Approximate values: calculated results with some random noise added.

Checked the approximate r²SCAN+rVV10 with HSE06 band edges E_c − E_F at the interface for the Pm-3m RuAl(100)/Pnma Sb2Se3(100) interface (remark: this method failed a lab check: a barrier's change between two metals on one substrate) and got 0.09 eV.
Note that the approximate HSE06 pairing energy (energy released on pairing) for Fermi energy at the valence band edge for the Mg_{Ga}-Be_{i} complex in gallium mononitride is 1.06 eV.
Note on Ge_{i} migration in gallium mononitride (charge state +4) (remark: In r2SCAN a form with the displaced host atom further from the guest, or the host further rearranged, lies up to 0.5 eV below the lowest compact form): barrier to migration along the (0 0 1) plane with approximate HSE06 is about 1.65 eV.
Next is Ar_{i} migration in monoclinic gallium sesquioxide (C2/m, β-phase, charge state 0), where approximate HSE06 puts the E_m along [0 1 0] at about 0.9 eV.
Q: What is the approximate HSE06 metastable trap depth E_c − E_t (+2/+1) for the Cl_{C}-N_{i} complex in 4H-carborundum (P63mc) (remark: Cl_C–N_i(+2) is lower with its parts further apart)? A: 1.52 eV.
Method: approximate HSE06; property: pairing energy (energy released on pairing) for Fermi energy at the conduction band edge; structure: the H_{i}-H_{i} complex in magnesium monoxide; value: about -0.28 eV.
If you need the trap level E_t − E_v (-1/-2) for the V_{Ca}-V_{F} complex in fluorite calcium difluoride, approximate PBE0 gives about 9.67 eV.
The approximate r2SCAN functional places the E_m along [0 0 1] for Be_{i} migration in tetragonal titanium(IV) oxide (P42/mnm, rutile, charge state +2) at 0.5 eV.
Our approximate r²SCAN+rVV10 with HSE06 band edges estimate of the conduction band lineup (CH measured from MoSi2N4) for the CH/MoSi2N4 vdW heterojunction is about 2.6 eV.
The pairing energy (energy released on pairing) for Fermi energy at the conduction band edge for the C_{Si}-S_{O} complex in α-quartz silicon(IV) oxide (remark: C_Si–S_O(-2) can rearrange into a lower defect; some electrons of C_Si–S_O(-2) may be the host's own; C_Si–S_O can rearrange into a lower defect; the host may rearrange around C_Si–S_O(-2); some electrons of C_Si(-2) may be the host's own; the host may rearrange around C_Si(-2)), according to approximate HSE06, is 1.40 eV.
Note on vacancy-mediated vanadium diffusion on the Ti sublattice in hexagonal titanium (P63/mmc, hcp) (remark: The search reached its limit of time before it had tried every likely hop, so a lower path is likelier than usual): activation energy of diffusion with approximate r2SCAN is about 2.86 eV.
For the dopant–vacancy binding energy (positive for a bound pair) for migration of the W_{Ti}–V_{Ti} pair in hexagonal titanium (P63/mmc, hcp), the approximate r2SCAN value is about 0.10 eV.
Within the approximate r2SCAN approximation, the interfacial segregation energy relative to bulk GaSb for Mn_Ga at the InAs/GaSb(001) interface (1.33×10¹⁴ cm⁻²) takes the value about -0.01 eV.
The table lists the approximate HSE06 energy barrier for three-dimensional migration for Ru_{i} migration in tetragonal titanium(IV) oxide (I41/amd, anatase, charge state +4, unpaired electrons: 2) as about 1.82 eV.
